Working with Hg₀.₂Pb₀.₈Te₀.₆Se₀.₃₅S₀.₀₅? Remember its ML-estimated band gap is 1.14 eV.